Approximate values from a learned model for possibly hypothetical materials.

We ran ML-DFT-r2SCAN on Ca2YBe2V2N7 (space group I-42m) and found that its energy distance from the lowest conduction band to the next is 0.25 eV.

We ran ML-r2SCAN+rVV10 on Ba(SeH)I (space group C2/m) and found that its energy distance from the lowest conduction band to the next is 0.39 eV.

When ZnRh2O4 (space group Fd-3m) is calculated with ML-DFT-r2SCAN, the energy distance from the lowest conduction band to the next is 0.08 eV.

When Zn3GaLa6AsO12 (space group Imm2) is calculated with ML-DFT-r2SCAN, the energy distance from the lowest conduction band to the next is 0.71 eV.

We ran ML-DFT-r2SCAN on Sr3Zr2TiP6O24 (space group Cmc21) and found that its energy distance from the lowest conduction band to the next is 0.00 eV.

We ran ML-DFT-r2SCAN on lanthanum actinium technetium oxide (LaAcTc2O10) (space group P-3m1) and found that its energy distance from the lowest conduction band to the next is 0.01 eV.

When Sr3AlP3 (space group Cmce) is calculated with ML-DFT-r2SCAN, the energy distance from the lowest conduction band to the next is 0.30 eV.

We ran ML-r2SCAN+rVV10 on RaBiO2Cl (space group Cmcm) and found that its energy distance from the lowest conduction band to the next is 0.52 eV.

When CH8BCsP2O (space group C2/c) is calculated with ML-r2SCAN+rVV10, the energy distance from the lowest conduction band to the next is 0.11 eV.

We ran ML-DFT-r2SCAN on Gd4As2O4S5 (space group P1) and found that its energy distance from the lowest conduction band to the next is 0.25 eV.

When Cs2CaH2F2 (space group I4/mmm) is calculated with ML-DFT-r2SCAN, the energy distance from the lowest conduction band to the next is 0.42 eV.

We ran ML-r2SCAN+rVV10 on ordered Na3LaZn0.5Cd1.5Se5 (space group Cm) and found that its energy distance from the lowest conduction band to the next is 0.50 eV.